At the ML-r2SCAN+rVV10 level, Ga6SnBi2 intermetallic (Amm2) shows a cohesive energy with SOC of 2.63 eV/atom.
According to ML-r2SCAN, strontium osmium vanadium oxide (SrOsVO6) (C2) has a cohesive energy with SOC of 5.70 eV/atom.
According to ML-r2SCAN, strontium platinum ruthenium oxide (SrPt3Ru4O12) (Im-3) has a cohesive energy with SOC of 4.89 eV/atom.
At the ML-r2SCAN level, Ca2Ti4Sn5Pd2Au2 (I-4m2) shows a cohesive energy with SOC of 4.17 eV/atom.
According to ML-r2SCAN, scandium platinum cobalt silicide (ScPtCoSi) (Cmc21) has a cohesive energy with SOC of 5.50 eV/atom.
According to ML-r2SCAN+rVV10, K2Ba6ScSb6Au (P-1) has a cohesive energy with SOC of 3.58 eV/atom.
According to ML-r2SCAN, Ni4CuGa3 (P4/mmm) has a cohesive energy with SOC of 4.12 eV/atom.
At the ML-r2SCAN level, HfZr3C3O (Cmmm) shows a cohesive energy with SOC of 7.61 eV/atom.
According to ML-r2SCAN+rVV10, MgYAgTeSe2 (Cmcm) has a cohesive energy with SOC of 4.02 eV/atom.
According to ML-r2SCAN, Mn5ZnGa2 intermetallic (I4/mmm) has a cohesive energy with SOC of 3.06 eV/atom.
According to ML-r2SCAN+rVV10, Sc2MgBi4 (P-4m2) has a cohesive energy with SOC of 3.05 eV/atom.
According to ML-r2SCAN, Ba5As2O10 (Cc) has a cohesive energy with SOC of 5.15 eV/atom.
According to ML-r2SCAN, NbZn13 intermetallic (C2/m) has a cohesive energy with SOC of 1.90 eV/atom.
At the ML-r2SCAN+rVV10 level, Li2ZnGeSe4 (I-42m) shows a cohesive energy with SOC of 3.27 eV/atom.
At the ML-r2SCAN+rVV10 level, In3Si2GeTe8 (P1) shows a cohesive energy with SOC of 2.98 eV/atom.
According to ML-r2SCAN, CaAs2Ir2 (I4/mmm) has a cohesive energy with SOC of 4.69 eV/atom.
At the ML-r2SCAN level, Zr5TaCu7Hg6Ir6 (Pmma) shows a cohesive energy with SOC of 4.54 eV/atom.
At the ML-r2SCAN level, Zr6Si5B2 (P2/m) shows a cohesive energy with SOC of 6.20 eV/atom.
According to ML-r2SCAN+rVV10, platinum magnesium telluride (PtMg5Te4) (I4/mmm) has a cohesive energy with SOC of 3.16 eV/atom.
According to ML-r2SCAN+rVV10, W3Te2Se2S2 (P3m1) has a cohesive energy with SOC of 4.93 eV/atom.
At the ML-r2SCAN level, Pd12ZnTh3 (P4/mmm) shows a cohesive energy with SOC of 5.05 eV/atom.
According to ML-r2SCAN, YbTiGe2Rh (I-4m2) has a cohesive energy with SOC of 4.78 eV/atom.
At the ML-r2SCAN level, Ra2Co12SnGe5 (P4/mmm) shows a cohesive energy with SOC of 4.08 eV/atom.
At the ML-r2SCAN+rVV10 level, Rb4Al9Si12Sb15 (R-3m) shows a cohesive energy with SOC of 3.54 eV/atom.
According to ML-r2SCAN, Mg2RhSn3 intermetallic (P4/mmm) has a cohesive energy with SOC of 3.13 eV/atom.
According to ML-r2SCAN, Sr4La3Mn4Sn2Ir2 (C2/m) has a cohesive energy with SOC of 3.82 eV/atom.
According to ML-r2SCAN, calcium indium antimonide (CaIn15Sb4) (P4/mmm) has a cohesive energy with SOC of 2.36 eV/atom.
According to ML-r2SCAN, Y2Ir3Sn5 intermetallic (Cmc21) has a cohesive energy with SOC of 4.93 eV/atom.
According to ML-r2SCAN, strontium tungsten molybdenum carbide (Sr2WMoC3) (Cm) has a cohesive energy with SOC of 5.77 eV/atom.
At the ML-r2SCAN+rVV10 level, Gd2SbSe3 (Immm) shows a cohesive energy with SOC of 4.85 eV/atom.
At the ML-r2SCAN level, Y3F2Au3 (P-62m) shows a cohesive energy with SOC of 5.11 eV/atom.
At the ML-r2SCAN level, ScTi3AgSeS2 (P3m1) shows a cohesive energy with SOC of 4.90 eV/atom.